Approximate values from a learned model for possibly hypothetical materials (not simulated directly):

[ML-DFT (r2SCAN)] InGaAs2(001) contacted by WSi2: interface energy E_int = 1.97 J m-2
[ML-r2SCAN+rVV10] Ba4LaSe2Te [P2/m]: shear modulus = 14.1 GPa
[ML-DFT (r2SCAN)] LuVO4 (lutetium vanadate) [P2/c], (001) facet, from the bulk band edges: VBM depth below vacuum = 7.79 eV
[ML-DFT (PBEsol)] CRu7 [R-3m]: bulk resistivity at room temperature = 12.0 μΩ·cm
[ML-DFT (r2SCAN)] Au8Hf5InTi3 [P-3]: E_f = -0.49 eV atom⁻¹
[ML-r2SCAN+rVV10 with HSE06 band edges] PdBi2/WSSe monolayer (S side down) junction (remark: this method failed a lab check): Schottky barrier to the conduction band = 0.26 eV
[ML-DFT (r2SCAN)] Al4Cr16MoTa6 [P63mc]: Drude plasma frequency = 2.03 eV
[ML-DFT (r2SCAN)] ScSi on amorphous Al2O3 (remark: a learned potential made the glass; this method failed a lab check): eWF = 3.56 eV